- YKCs2I6 [No. 225]: ML-r2SCAN+rVV10 shifted to the HSE06 gap onset of direct absorption at 10 per μm 4.70 eV
- ordered Cd0.2Zn0.8Te [No. 156]: ML-r2SCAN shifted to the HSE06 gap + spin-orbit coupling onset of direct absorption at 10 per μm 3.16 eV
- MgAgPS4 [No. 82]: ML-r2SCAN shifted to the HSE06 gap onset of direct absorption at 10 per μm 4.21 eV
- Fe5Na7S10 [No. 5]: ML-r2SCAN+rVV10 shifted to the HSE06 gap onset of direct absorption at 10 per μm 2.65 eV